Estimates, from a fitted model

For each compound: ML-estimated Debye θ [K]; ML-estimated rigidity modulus [gigapascals]; ML-estimated polycrystalline bulk modulus [GPa]
Sc0.9Sr0.1 (P63/mmc, #194) 311, 27.3, 46.8
TbRuRh 240, 47.1, 163
Co4Ga4Nd 372, 61, 128
Rh0.81Pd0.19 443, 123, 251
Zn0.96Hg0.04S 327, 31.7, 76
Co2P2Rh 403, 91, 193
W5Cl2Ge (I4/mcm, #140) 235, 55, 134
Ti2Ni3Au23 176, 34.5, 165
CePd2Pb 165, 23.5, 87
EuNi13 (Fm-3c, #226) 399, 76, 166
SrFe2Bi2 173, 22.7, 47.7
CeOs4Ge12 340, 77, 143
LuPt2Si 275, 75, 176
AlSb1.3In0.7 225, 23.9, 47.8
PbS0.4Se0.6 170, 27.5, 52
B4Ru 805, 173, 275